Surrogate-model predictions

formula, method, remark, work of separation [J/m²]
orthorhombic SnS(100) covered by hexagonal Ti(10-11), ML-estimated r²SCAN+rVV10, this method failed a lab check: work of separation, 2.7
P63/mmc Ti2AlC(0001) on P-3m1 La2O2S(0001), ML-estimated r²SCAN+rVV10, this method failed a lab check: work of separation, 2
TiO2(112) [I41/amd] covered by tetragonal MoSi2(110), ML-estimated r²SCAN+rVV10, this method failed a lab check: work of separation, 1
Pmn21 AgCd2GaS4(100) on Cmc21 Ag2GeS3(100), ML-estimated r²SCAN+rVV10, -, 0.8
cubic MgO(100) covered by cubic RbGeI3(100), ML-estimated r²SCAN+rVV10, -, 0.2
I4/m Nb5Se4(100) on Fm-3m Mg2Sn(110), ML-estimated r²SCAN+rVV10, this method failed a lab check: work of separation, 0.5
tetragonal Na3PaF8(110) covered by cubic RbH(110), ML-estimated r²SCAN+rVV10, -, 0.7
P4/nmm TaMoN(001) on R-3m KSmS2(10-11), ML-estimated r²SCAN+rVV10, this method failed a lab check: work of separation, 0.6
tetragonal Hf2Ge(101) covered by orthorhombic TaB(001), ML-estimated r²SCAN+rVV10, -, 4.3
cubic Ar(110) covered by cubic NbC(100), ML-estimated r²SCAN+rVV10, this method failed a lab check: work of separation, 0.2
tetragonal SrBr2(001) covered by tetragonal MnIr(110), ML-estimated r²SCAN+rVV10, this method failed a lab check: work of separation, 0.8
cubic PdAs2(100) covered by orthorhombic Nb2C(100), ML-estimated r²SCAN+rVV10, -, 3
CoAl(110) on a TiSi2(001) (C49 structure) substrate, ML-estimated r²SCAN+rVV10, "this method has passed no lab check, and failed one on pairs that react", 3.4
orthorhombic Cu2CdSiSe4(010) covered by hexagonal MoP(10-10), ML-estimated r²SCAN+rVV10, this method failed a lab check: work of separation, 0.8
orthorhombic AlGaN2(010) [wurtzite (10-10)] covered by tetragonal Zr2Ni(110), ML-estimated r²SCAN+rVV10, this method failed a lab check: work of separation, 3.2
Pm-3m HoRh(110) on P42/m La2Pd2O5(100), ML-estimated r²SCAN+rVV10, this method failed a lab check: work of separation, 2.3